Machine-learning estimates, not calculations

Formula; Space group; Case; Functional; Remark; Result
4H-SiC; P63mc; O substituting for C directly beside Se substituting for C; surrogate HSE06; -; binding energy for E_F pinned at mid-gap -0.09 eV
CuAu-I ordered InGaAs2; P-4m2; nearest-neighbour configuration of Zr on the In sublattice and a single Zr atom replacing In, an ordered alloy; ML-predicted HSE06; -; pair binding energy at total charge +2 -0.25 eV
rock-salt MgO; -; Fe_int, q = +3; surrogate HSE06; -; rate-limiting migration barrier 0.94 eV
monoclinic HfO2; -; one Fe atom in place of a host Hf atom and one Mo atom in place of a host Hf atom on neighbouring sites; ML-predicted HSE06; -; binding energy for Fe_Hf(-2) + Mo_Hf(-1) → Fe_Hf–Mo_Hf(-3) -0.36 eV
θ-Al2O3; C2/m; Lu on Al's site next to interstitial Cl; surrogate HSE06; shallow levels aren't counted; +2/+1 level relative to the VBM 0.25 eV
zinc-blende InP; -; N at an interstitial site directly beside the Cu interstitial; ML-estimated HSE06; -; binding energy of the pair in charge state +1 0.39 eV
wurtzite AlN; -; Lu on Al's site next to interstitial Li; estimated HSE06; -; charge-neutral pair binding energy 0.45 eV
β-Si3N4; -; one Be atom in place of a host Si atom and Li at a site normally held by Si on neighbouring sites; surrogate HSE06; shallow levels aren't counted; E_C − ε(-2/-3) 3.45 eV
BN; -; +1 state of Co on interstitial sites, hexagonal; estimated r2SCAN; -; hopping barrier for long-range diffusion 0.2 eV
zinc-blende GaAs; F-43m; Mg_Ga-Ta_Ga complex; ML-estimated HSE06; -; E_B (neutral) 1.29 eV
GeO2; P42/mnm; S migration by the vacancy mechanism, rutile, on O's site, paired with a vacancy of O, charge 0; ML-r2SCAN; -; migration barrier 3.68 eV
β-Ga2O3; -; +1 state of Al_int; estimated r2SCAN; -; long-range migration barrier 1.29 eV
zinc-blende AlAs; F-43m; vacancy of As next to interstitial Al; ML-estimated HSE06; shallow levels aren't counted; +1/0 charge-state transition energy above the VBM 1.17 eV
bixbyite Sc2O3; -; Sn atom occupying a Sc site paired with a V_O vacancy; ML-HSE06; shallow levels aren't counted; transition level above valence band (+1/0) 4.46 eV
zinc-blende CdTe; -; substitutional As on the Te sublattice paired with a K atom at an interstitial site; estimated HSE06; -; neutral binding energy 1.85 eV
hexagonal La2O3; P-3m1; complex of Ga substituting for La and an extra, interstitial H atom; estimated HSE06; -; binding energy at E_F = mid-gap 0.65 eV